Calculated results with some random noise added

bulk 2H-WSe2, 1NN complex of a single W vacancy with a single Nb atom replacing W | approximate HSE06 | complex binding energy with E_F at the conduction band's bottom -0.4 eV
wurtzite AlN, Mg_Al-V_Al pair | approximate HSE06 (remark: Mg_Al–v_Al(-4) may not be converged; Mg_Al–v_Al can rearrange into a lower defect; v_Al can rearrange into a lower defect) | binding energy (attraction positive) for Mg_Al(-1) + v_Al(-3) → Mg_Al–v_Al(-4) -1.43 eV
diamond cubic Si (Fd-3m), extra, interstitial N atom next to an O atom at an interstitial site | approximate HSE06 | binding energy at E_F = mid-gap 1.94 eV
HfO2 (Pca21), first-neighbour pair formed by substitutional Al on the Hf site and F substituting for O | approximate HSE06 | binding energy (positive if they attract) (Fermi level at the conduction band's bottom) 0.65 eV
3C-SiC (F-43m), complex of N replacing a C atom and a Si vacancy | approximate HSE06 (remark: v_Si can rearrange into a lower defect) | energy lowering upon pairing, N_C(+1) + v_Si(-1) → N_C–v_Si(0) 1.83 eV
C (Fd-3m), nearest-neighbour configuration of a single Mg atom replacing C and P substituting for C | approximate HSE06 | energy released by the reaction Mg_C(-2) + P_C(+1) → Mg_C–P_C(-1) 1.41 eV
m-ZrO2, single Y atom replacing Zr adjacent to Hf at a site normally held by Zr | approximate HSE06 | binding energy for Hf_Zr(0) + Y_Zr(0) → Hf_Zr–Y_Zr(0) 0.01 eV
bixbyite In2O3, N_O substitutional defect and a single Ti atom replacing In side by side | approximate HSE06 | defect-pair binding energy for N_O(+2) + Ti_In(+1) → N_O–Ti_In(+3) 0.34 eV
wurtzite GaN, Be on Ga's site next to F on N's site | approximate HSE06 | binding energy (positive if they attract) (Fermi level at the conduction band's bottom) 1 eV
sphalerite (ZnS), nearest-neighbor pair of interstitial hydrogen and aluminum at a zinc site | approximate HSE06 | defect-pair binding energy for Al_Zn(+1) + H_i(+1) → Al_Zn–H_i(+2) -0.74 eV
rhombohedral perovskite LaAlO3, Sr on La's site next to a vacancy of O | approximate HSE06 | binding energy of the 0 complex 0.54 eV
alpha-Al2O3, Zr substituting for Al immediately neighbouring substitutional C on the O site | approximate HSE06 (remark: C_O–Zr_Al(+5) may not be converged; the host may rearrange around C_O–Zr_Al(+5); C_O(+4) may not be converged) | energy released by the reaction C_O(+4) + Zr_Al(+1) → C_O–Zr_Al(+5) -1.41 eV
β-Ga2O3 (C2/m), F on O's site next to Hf on Ga's site | approximate HSE06 | binding energy in the neutral charge state -0.54 eV
diamond-cubic Ge, Al on Ge's site next to interstitial Li | approximate HSE06 | binding energy, neutral complex from neutral partners 1.29 eV
hexagonal BN, complex of Si at a site normally held by B and one B atom in place of a host N atom at nearest-neighbour separation | approximate HSE06 | energy released by the reaction B_N(-1) + Si_B(+1) → B_N–Si_B(0) 1.93 eV
zinc-blende GaAs (F-43m), V_As vacancy beside C in place of one As atom | approximate HSE06 (remark: v_As can rearrange into a lower defect) | binding energy for E_F pinned at the conduction band's bottom -0.29 eV
CuAu-I ordered InGaAs2, Si substituting for In next to a missing As atom, an ordered alloy | approximate HSE06 (remark: the host may rearrange around Si_In–v_As(0)) | binding energy of the neutral pair 0.09 eV
2H-MoS2, P_S-Ti_Mo complex | approximate HSE06 | binding energy, neutral complex from neutral partners -0.03 eV
cubic CaF2, nearest-neighbour configuration of substitutional La on the Ca site and a vacancy left by a missing Ca atom | approximate HSE06 (remark: the host may rearrange around v_Ca(0)) | E_B (neutral) 7.64 eV
SiGe, ordered as zinc blende (the real alloy is random), nearest-neighbour pair of a single Ga atom replacing Si and one O atom in an interstitial position | approximate HSE06 | binding energy (positive if they attract) (Ga_Si(-1) + O_i(0) → Ga_Si–O_i(-1)) 0.03 eV
wurtzite ZnO, complex of a Mg_Zn substitution and N on the O site | approximate HSE06 | charge-conserving binding energy for Mg_Zn(0) + N_O(-1) → Mg_Zn–N_O(-1) -0.55 eV
cubic GaP, Te on the P site beside a Si atom occupying a Ga site | approximate HSE06 | binding energy, neutral complex from neutral partners 0.86 eV
tetragonal rutile SnO2, nearest-neighbor pair of antimony in place of one tin atom and nitrogen at an oxygen site | approximate HSE06 | binding energy (Fermi level at the conduction band's bottom) 0.54 eV
rutile TiO2, V_Ti-H_i pair | approximate HSE06 (remark: sensitive to the host's soft mode; the host may rearrange around v_Ti–H_i(0); the host may rearrange around v_Ti(0)) | neutral-state association energy 2.13 eV